{"compound": "C4H2Ag2O4", "space_group": "P21/c", "method": "ML-r2SCAN+rVV10", "∂Eg/∂p [meV/GPa]": -43}
{"compound": "ErBi2O4N", "space_group": "P4/mmm, no. 123", "method": "ML-DFT (r2SCAN)", "intensity of the strongest infrared line [km/mol]": 3673}